Estimated by a model fitted to DFT

Compound; Case; Functional; Remark; Transition level for +2/0 relative to the VBM [eV]
litharge-type SnO; Li interstitial beside a P atom occupying a Sn site; ML-HSE06; shallow levels aren't counted; 0.23